Estimated by a model fitted to DFT

RuAl(110) (Pm-3m) grown on GaGeTe(0001) (R-3m) | estimated r2SCAN+rVV10 (remark: this method failed a lab check: work of separation) | work of separation 1 J/m²
Ru(0001)/MnP-type PdSi(111) | estimated r2SCAN+rVV10 (remark: this method has passed no lab check, and failed one on pairs that react) | work of separation 3.7 J/m²
KAuO2(010) (Pmmm) grown on InGaO3(11-20) (P63/mmc) | estimated r2SCAN+rVV10 | work of separation 0.6 J/m²
Hf5Ge3(10-11) (P63/mcm) grown on NiAl(110) (Pm-3m) | estimated r2SCAN+rVV10 | work of separation 3 J/m²